Co8U (space group I4/mmm) / ML-r2SCAN / formation energy 0.0 eV per atom
4H-SiC channel with an a-Dy0.7N0.3O1.5 dielectric / ML-r2SCAN with hybrid band edges (remark: a learned potential made the glass; this method failed a lab check; 4f levels left out) / electron barrier 0.1 eV
InMn7N2 (space group P-1) / ML-r2SCAN / shear modulus 64 GPa
In in the Ni matrix (T = 750 K) / ML-r2SCAN / free energy of segregation to grain boundaries -0.7 eV
CoCrHoSi2 (space group P4/nmm) / ML-PBEsol (remark: 4f levels left out) / predicted band gap 0.0 eV
HBO2(210) surface (space group P212121), from the bulk band edges / ML-HSE06 / ionization energy 9.5 eV
melt-quenched amorphous W0.61Ti0.39O2.61 / ML-r2SCAN (remark: a learned potential made the glass) / static dielectric constant 15
monolayer PdSe2 on Ga(010) / ML-r2SCAN+rVV10 / unrelaxed work of separation 2.4 J/m²
LaIr5/InAlAs2(001) / ML-r2SCAN with HSE06 band edges (remark: this method failed a lab check) / electron barrier 0.4 eV
GeNbSe6(001) surface (space group C2/m) / ML-r2SCAN+rVV10 / work function 4.9 eV
SrMg2 (space group P63/mmc) / ML-r2SCAN / plasma frequency 3.7 eV
NpCaSr2O6 (space group P21/c), T = 300 K / ML-r2SCAN / isotopically pure lattice thermal conductivity 3.2 W/(m K)
Ge3N4 (space group Fd-3m) / ML-r2SCAN / electronic permittivity by r2SCAN 6.3
AlSb/Cd0.875Hg0.125Te, pseudomorphic on GaSb(001) / ML-HSE06 with spin–orbit coupling (remark: this method failed a lab check) / electron barrier from the first layer into the second -0.6 eV
Nb6S (space group P-1), neutral vacancy on the S sublattice (VS), S-rich / ML-r2SCAN / formation energy 3.9 eV
Al2Au8Mg(001) surface (space group P-1) / ML-r2SCAN / surface energy 0.9 J/m²
RuLaF7 (space group P21/c) / ML-r2SCAN / predicted band gap 0.7 eV
Sr(001) on CaWO4(001) (scheelite structure) / ML-r2SCAN+rVV10 (remark: this method failed a lab check) / work of separation 0.9 J/m²
MoTe2(0001) (P63/mmc) covered by CoAl(110) (Pm-3m) / ML-r2SCAN+rVV10 (remark: this method failed a lab check) / work of separation 1.0 J/m²
Co2Si(100) (Pnma)/ZnSb2O6(100) (P42/mnm) Schottky contact / ML-r2SCAN+rVV10 with HSE06 band edges (remark: this method failed a lab check) / electron barrier -0.3 eV
melt-quenched amorphous Ta0.6Al0.2Sr0.11B0.09O2.045 / ML-r2SCAN+rVV10 (remark: a learned potential made the glass) / density 6.3 g/cm³
TaCsAs2 (space group I-42d) / ML-r2SCAN, without spin-orbit coupling, averaged at 300 K, over all directions / mean hole mass 0.5 mₑ
MgTh6CaC12 (space group Cmc21) / ML-r2SCAN, quasi-harmonic to first order / mean linear thermal expansion at 300 K by r2SCAN 7 10⁻⁶/K
V3Sn3Sb3Au8(100) surface (space group Pmmn) / ML-r2SCAN / adsorption energy of O by r2SCAN -0.4 eV